A fitted model's guesses for possibly hypothetical materials (not first-principles results).

ML-RPBE run on Ir2Te [Pnma], (001) surface plane finished: hydrogen adsorption energy calculated with the RPBE functional = -0.36 eV